| Compound | Symmetry | Functional | Young's modulus [GPa] |
|---|---|---|---|
| CrGdSiO5 | P21/c | ML-r2SCAN meta-GGA | 200 |
| tetragonal Ba3Ca4Ni12As14 | I-4m2 | ML-r2SCAN meta-GGA | 90 |